hexagonal LaMg3AuB (P6/mmm, #191)
functional: ML-DFT-r2SCAN
imaginary dielectric function ε2 (interband only) at 0.75 eV: 41.9

tetragonal Ni5IrGe (P4/mmm, #123)
functional: ML-DFT-r2SCAN
imaginary dielectric function ε2 (interband only) at 0.75 eV: 65

monoclinic SbNiIrAl2 (C2/c, #15)
functional: ML-DFT-r2SCAN
imaginary dielectric function ε2 (interband only) at 0.75 eV: 34.2

tetragonal TaNi3 (I4/mmm, #139)
functional: ML-DFT-r2SCAN
imaginary dielectric function ε2 (interband only) at 0.75 eV: 9.9

cubic ZrCoAl3 (Pm-3m, #221)
functional: ML-DFT-r2SCAN
imaginary dielectric function ε2 (interband only) at 0.75 eV: 41.1

BaPtSi2 (Cmcm)
functional: ML-DFT-r2SCAN
imaginary dielectric function ε2 (interband only) at 0.75 eV: 26.3

Sr3Ir4In4 (I-43m)
functional: ML-DFT-r2SCAN
imaginary dielectric function ε2 (interband only) at 0.75 eV: 43.2

orthorhombic Co2CuPd (Pmm2, #25)
functional: ML-DFT-r2SCAN
imaginary dielectric function ε2 (interband only) at 0.75 eV: 47.9

tetragonal La2Cu4Zn3Al (P-4m2, #115)
functional: ML-DFT-r2SCAN
imaginary dielectric function ε2 (interband only) at 0.75 eV: 65

tetragonal K2RuSn4 (I4/mcm, #140)
functional: ML-DFT-r2SCAN
imaginary dielectric function ε2 (interband only) at 0.75 eV: 13.3

orthorhombic Ca2Pt3Al5 (Ibam, #72)
functional: ML-DFT-r2SCAN
imaginary dielectric function ε2 (interband only) at 0.75 eV: 59

orthorhombic YZrAgPb4Au3 (Pmma, #51)
functional: ML-DFT-r2SCAN
imaginary dielectric function ε2 (interband only) at 0.75 eV: 52

orthorhombic Sc2Pt3Mn5 (Ibam, #72)
functional: ML-DFT-r2SCAN
imaginary dielectric function ε2 (interband only) at 0.75 eV: 45.0

AlNi2B4 (Immm)
functional: ML-DFT-r2SCAN
imaginary dielectric function ε2 (interband only) at 0.75 eV: 23.5

rhombohedral Y8As3CSe4 (R-3m, #166)
functional: ML-r2SCAN+rVV10
imaginary dielectric function ε2 (interband only) at 0.75 eV: 4.82

rhombohedral Y4CuZn2Sb (R-3m, #166)
functional: ML-DFT-r2SCAN
imaginary dielectric function ε2 (interband only) at 0.75 eV: 27.9